Output of a DFT surrogate for real and hypothetical materials (not first-principles results)

rhombohedral Ti₃Ru₄In (101̄1) in R3̄m, rhombohedral by ML-r2SCAN meta-GGA → surface energy 2.54 J/m2
monoclinic K₂Ni(CN)₄ in P2₁/c, monoclinic, Sr_K by an ML model of the study of a defect (r2SCAN, against HSE06's band edges, with one trapped carrier's self-interaction removed) (remark: further charges may be stable) → defect's formation energy in mid-gap, under the growth that favours it 0.43 eV
amorphous CoFeB (atomic ratio Co:Fe:B = 73:12:15) by ML-r2SCAN meta-GGA (remark: a learned potential made the glass) → density 8.36 g/cm³
La2FeTe4 in P21/m, Fe and La on each other's sites, charge: 0 by ML-r2SCAN meta-GGA → energy to exchange two nearby atoms 2.90 eV